Calculated results with some random noise added

According to approximate HSE06, Al on Hf's site next to Ti on Hf's site in HfZrO4 (space group Pc) (an ordered alloy) (remark: Al_Hf–Ti_Hf can rearrange into a lower defect) has a transition level above valence band (-2/-3) of 4.93 eV.

According to approximate HSE06, the fluorine–nitrogen complex (F_O–N_O) in zircon-type hafnium silicate (remark: the host may rearrange around F_O–N_O(-2)) has a transition level above valence band (0/-2) of 5.75 eV.